Compound; Symmetry; Functional; Estimated band-gap energy [eV]
Ca2O5S; No. 51; ML-hybrid DFT (HSE06); 5.07